Values estimated by a neural network for real and hypothetical materials (not simulated directly)

ML-DFT-r2SCAN run on lithium palladium chromium oxide (Li2PdCr2O8) (P-1, no. 2) finished: ΔE to next CB = 0.20 eV
ML-r2SCAN+rVV10 run on Sr3SnCl8 (I4/mmm) finished: ΔE to next CB = 0.25 eV
ML-r2SCAN+rVV10 run on CuH5C7SN4 (P21/c, no. 14) finished: ΔE to next CB = 0.01 eV
ML-r2SCAN+rVV10 run on Pb4O2SBr2 (C2/m) finished: ΔE to next CB = 0.84 eV
ML-r2SCAN+rVV10 run on francium lithium arsenide (FrLi2As) (Pmmn, no. 59) finished: ΔE to next CB = 0.72 eV
ML-r2SCAN+rVV10 run on lanthanum magnesium phosphide (LaMg3P3) (P63/m, no. 176) finished: ΔE to next CB = 0.10 eV
ML-r2SCAN+rVV10 run on silver hafnium fluoride (Ag5Hf2F13) (C2/m, no. 12) finished: ΔE to next CB = 2.04 eV
ML-r2SCAN+rVV10 run on AgPPdSe3 (P212121, no. 19) finished: ΔE to next CB = 0.09 eV
ML-DFT-r2SCAN run on Ba2CeCu2S5 (C2/m) finished: ΔE to next CB = 0.02 eV
ML-r2SCAN+rVV10 run on C4H8V2O2Se (P-1) finished: ΔE to next CB = 0.02 eV
ML-r2SCAN+rVV10 run on strontium scandium arsenide (Sr3Sc2As4) (P21, no. 4) finished: ΔE to next CB = 0.03 eV
ML-DFT-r2SCAN run on CaSn2O3 (Pnma) finished: ΔE to next CB = 0.18 eV
ML-r2SCAN+rVV10 run on H9N6Na2RuSi3 (Cmc21, no. 36) finished: ΔE to next CB = 0.15 eV
ML-r2SCAN+rVV10 run on C15H13KN2OS2 (P-1, no. 2) finished: ΔE to next CB = 0.06 eV
ML-r2SCAN+rVV10 run on CCl18Rb4Zr6 (C2/m, no. 12) finished: ΔE to next CB = 0.04 eV
ML-r2SCAN+rVV10 run on C4H7N5O2 (P21/c, no. 14) finished: ΔE to next CB = 0.00 eV
ML-r2SCAN+rVV10 run on C9H13Cl2F3O (P-1) finished: ΔE to next CB = 0.08 eV
ML-DFT-r2SCAN run on Rb2Sn(IO3)6 (R-3) finished: ΔE to next CB = 0.26 eV
ML-r2SCAN+rVV10 run on Cs2K2Li3PdCl9 (C2/m) finished: ΔE to next CB = 3.07 eV
ML-DFT-r2SCAN run on zinc yttrium tin oxide (ZnY2SnO6) (P6322, no. 182) finished: ΔE to next CB = 1.44 eV
ML-DFT-r2SCAN run on BCl2O3RbZn2 (R32, no. 155) finished: ΔE to next CB = 2.22 eV
ML-r2SCAN+rVV10 run on yttrium thiophosphate (YPS4) (Imma, no. 74) finished: ΔE to next CB = 0.27 eV
ML-DFT-r2SCAN run on bismuth scandium aluminum oxide (Bi17Sc6AlO36) (P1, no. 1) finished: ΔE to next CB = 0.32 eV
ML-r2SCAN+rVV10 run on MgPoSeZn (R3m, no. 160) finished: ΔE to next CB = 1.52 eV
ML-r2SCAN+rVV10 run on cadmium sulfide (CdS2) (I4/mcm, no. 140) finished: ΔE to next CB = 0.83 eV
ML-r2SCAN+rVV10 run on C16H16B2O (P-1) finished: ΔE to next CB = 0.08 eV
ML-DFT-r2SCAN run on Mg2RaMoN4 (I-42m) finished: ΔE to next CB = 0.57 eV
ML-DFT-r2SCAN run on cesium rubidium titanium fluoride (Cs2RbTiF7) (C2, no. 5) finished: ΔE to next CB = 0.02 eV
ML-DFT-r2SCAN run on InS4Sb (Imma, no. 74) finished: ΔE to next CB = 0.49 eV
ML-r2SCAN+rVV10 run on Bi4O3S3 (Cm, no. 8) finished: ΔE to next CB = 0.56 eV
ML-r2SCAN+rVV10 run on rubidium mercury palladium bromide (Rb2Hg2PdBr8) (C2/m, no. 12) finished: ΔE to next CB = 1.20 eV
ML-r2SCAN+rVV10 run on C14H9SbF2O2S (P-1, no. 2) finished: ΔE to next CB = 0.08 eV